- Hg0.6875Mg0.3125Se–InAs heterointerface (substrate: GaSb(001)): ML-HSE06 with spin–orbit coupling (remark: this method failed a lab check) conduction-band offset (InAs minus Hg0.6875Mg0.3125Se) 0.07 eV
- ZnS0.3125Se0.6875–Hg0.5Zn0.5S heterointerface (substrate: GaAs(001)): ML-HSE06 with spin–orbit coupling (remark: this method failed a lab check) conduction-band offset (Hg0.5Zn0.5S minus ZnS0.3125Se0.6875) -1.10 eV
- InP–In0.125Ga0.875As0.125Sb0.875 heterointerface (substrate: InAs(001)): ML-HSE06 with spin–orbit coupling (remark: this method failed a lab check) conduction-band offset (In0.125Ga0.875As0.125Sb0.875 minus InP) 0.25 eV
- In0.375Ga0.625As–In0.375Al0.5625Ga0.0625As heterointerface (substrate: GaAs(110)): ML-HSE06 with spin–orbit coupling (remark: this method failed a lab check) conduction-band offset (In0.375Al0.5625Ga0.0625As minus In0.375Ga0.625As) 0.40 eV
- Al0.5Ga0.5As/GaSb on GaAs(001): ML-HSE06 with spin–orbit coupling (remark: this method failed a lab check) conduction-band offset (GaSb minus Al0.5Ga0.5As) -0.16 eV
- In0.5Al0.125Ga0.375As–Hg0.1875Zn0.5625Cd0.125Mg0.125Se heterointerface (substrate: In0.375Ga0.625As(001)): ML-HSE06 with spin–orbit coupling (remark: this method failed a lab check) conduction-band offset (Hg0.1875Zn0.5625Cd0.125Mg0.125Se minus In0.5Al0.125Ga0.375As) 0.01 eV
- AlAs/Al0.125Ga0.875P on InP0.8125Sb0.1875(001): ML-HSE06 with spin–orbit coupling (remark: this method failed a lab check) conduction-band offset (Al0.125Ga0.875P minus AlAs) -0.31 eV
- In0.4375Ga0.5625As–In0.25Al0.75As heterointerface (substrate: GaAs0.875Sb0.125(001)): ML-HSE06 with spin–orbit coupling (remark: this method failed a lab check) conduction-band offset (In0.25Al0.75As minus In0.4375Ga0.5625As) 0.66 eV
- Al0.75Ga0.25P–Al0.3125Ga0.6875P heterointerface (substrate: GaP(001)): ML-HSE06 with spin–orbit coupling (remark: this method failed a lab check) conduction-band offset (Al0.3125Ga0.6875P minus Al0.75Ga0.25P) 0.28 eV
- In0.125Al0.875As0.25Sb0.75–GaSb heterointerface (substrate: InAs(001)): ML-HSE06 with spin–orbit coupling (remark: this method failed a lab check) conduction-band offset (GaSb minus In0.125Al0.875As0.25Sb0.75) -0.34 eV
- In0.5Ga0.5As0.9375Sb0.0625/In0.6875Al0.1875Ga0.125As0.5P0.5 on GaSb(001): ML-HSE06 with spin–orbit coupling (remark: this method failed a lab check) conduction-band offset (In0.6875Al0.1875Ga0.125As0.5P0.5 minus In0.5Ga0.5As0.9375Sb0.0625) 0.39 eV
- GaAs/Al0.3125Ga0.6875As0.625P0.375 on Ge(110): ML-HSE06 with spin–orbit coupling (remark: this method failed a lab check) conduction-band offset (Al0.3125Ga0.6875As0.625P0.375 minus GaAs) 0.31 eV
- Al0.8125Ga0.1875N/In0.1875Al0.8125N on ZnO(0001): ML-HSE06 with spin–orbit coupling (remark: this method failed a lab check) conduction-band offset (In0.1875Al0.8125N minus Al0.8125Ga0.1875N) -0.60 eV
- In0.375Al0.625As0.8125P0.1875–AlP heterointerface (substrate: GaAs(001)): ML-HSE06 with spin–orbit coupling (remark: this method failed a lab check) conduction-band offset (AlP minus In0.375Al0.625As0.8125P0.1875) -0.54 eV
- CdSe–In0.0625Ga0.9375Sb heterointerface (substrate: ZnTe(001)): ML-HSE06 with spin–orbit coupling (remark: this method failed a lab check) conduction-band offset (In0.0625Ga0.9375Sb minus CdSe) 0.64 eV
- Al0.0625Ga0.9375As0.5P0.375Sb0.125–Hg0.3125Zn0.6875S heterointerface (substrate: In0.25Al0.75As(001)): ML-HSE06 with spin–orbit coupling (remark: this method failed a lab check) conduction-band offset (Hg0.3125Zn0.6875S minus Al0.0625Ga0.9375As0.5P0.375Sb0.125) -0.50 eV
- AlAs0.3125Sb0.6875/Al0.375Ga0.625Sb on GaSb(001): ML-HSE06 with spin–orbit coupling (remark: this method failed a lab check) conduction-band offset (Al0.375Ga0.625Sb minus AlAs0.3125Sb0.6875) 0.10 eV
- ZnS0.1875Te0.8125–In0.75Al0.25As0.875Sb0.125 heterointerface (substrate: InAs(001)): ML-HSE06 with spin–orbit coupling (remark: this method failed a lab check) conduction-band offset (In0.75Al0.25As0.875Sb0.125 minus ZnS0.1875Te0.8125) -0.95 eV
- AlAs0.9375Sb0.0625–In0.3125Al0.5Ga0.1875P heterointerface (substrate: GaP(001)): ML-HSE06 with spin–orbit coupling (remark: this method failed a lab check) conduction-band offset (In0.3125Al0.5Ga0.1875P minus AlAs0.9375Sb0.0625) 0.17 eV
- InP0.6875Sb0.3125–AlAs heterointerface (substrate: GaAs(110)): ML-HSE06 with spin–orbit coupling (remark: this method failed a lab check) conduction-band offset (AlAs minus InP0.6875Sb0.3125) 0.53 eV
- Al0.8125Ga0.1875As0.5625P0.4375–Si0.96875Sn0.03125 heterointerface (substrate: Ge(110)): ML-HSE06 with spin–orbit coupling (remark: this method failed a lab check) conduction-band offset (Si0.96875Sn0.03125 minus Al0.8125Ga0.1875As0.5625P0.4375) -0.39 eV
- In0.625Al0.1875Ga0.1875Sb/InSb on In0.8125Al0.1875Sb(001): ML-HSE06 with spin–orbit coupling (remark: this method failed a lab check) conduction-band offset (InSb minus In0.625Al0.1875Ga0.1875Sb) -0.13 eV
- In0.3125Al0.6875N/In0.0625Al0.8125Ga0.125N on GaN(0001): ML-HSE06 with spin–orbit coupling (remark: this method failed a lab check) conduction-band offset (In0.0625Al0.8125Ga0.125N minus In0.3125Al0.6875N) 1.04 eV
- In0.375Ga0.625As–In0.625Al0.375P heterointerface (substrate: AlAs0.25P0.75(110)): ML-HSE06 with spin–orbit coupling (remark: this method failed a lab check) conduction-band offset (In0.625Al0.375P minus In0.375Ga0.625As) 0.19 eV
- In0.3125Ga0.6875As0.3125Sb0.6875–InAs0.875Sb0.125 heterointerface (substrate: InAs(001)): ML-HSE06 with spin–orbit coupling (remark: this method failed a lab check) conduction-band offset (InAs0.875Sb0.125 minus In0.3125Ga0.6875As0.3125Sb0.6875) -0.50 eV
- Zn0.6875Cd0.3125Se/ZnS0.375Te0.625 on Zn0.75Cd0.25Se(001): ML-HSE06 with spin–orbit coupling (remark: this method failed a lab check) conduction-band offset (ZnS0.375Te0.625 minus Zn0.6875Cd0.3125Se) 0.60 eV
- In0.3125Ga0.6875N–AlN heterointerface (substrate: InN(10−10)): ML-HSE06 with spin–orbit coupling (remark: this method failed a lab check) conduction-band offset (AlN minus In0.3125Ga0.6875N) 1.50 eV
- In0.5625Ga0.4375As0.9375P0.0625–GaP0.5Sb0.5 heterointerface (substrate: InP(001)): ML-HSE06 with spin–orbit coupling (remark: this method failed a lab check) conduction-band offset (GaP0.5Sb0.5 minus In0.5625Ga0.4375As0.9375P0.0625) 0.71 eV
- GaAs/Al0.0625Ga0.9375As on MgS0.625Se0.375(110): ML-HSE06 with spin–orbit coupling (remark: this method failed a lab check) conduction-band offset (Al0.0625Ga0.9375As minus GaAs) 0.05 eV
- GaAs–In0.5Ga0.5As heterointerface (substrate: GaSb(001)): ML-HSE06 with spin–orbit coupling (remark: this method failed a lab check) conduction-band offset (In0.5Ga0.5As minus GaAs) -0.09 eV
- ZnSe–Al0.9375Ga0.0625Sb heterointerface (substrate: AlAs0.9375P0.0625(001)): ML-HSE06 with spin–orbit coupling (remark: this method failed a lab check) conduction-band offset (Al0.9375Ga0.0625Sb minus ZnSe) 0.00 eV
- In0.25Ga0.75N/In0.1875Ga0.8125N on In0.25Al0.125Ga0.625N(0001): ML-HSE06 with spin–orbit coupling (remark: this method failed a lab check) conduction-band offset (In0.1875Ga0.8125N minus In0.25Ga0.75N) 0.12 eV